Machine-learning estimates, not calculations

{"compound": "film of Pb(001) on LaInO3(010) (orthorhombic perovskite type)", "method": "ML-r2SCAN+rVV10", "remark": "this method failed a lab check: a work of adhesion's change between two substrates", "work of separation [J/m²]": 1.8}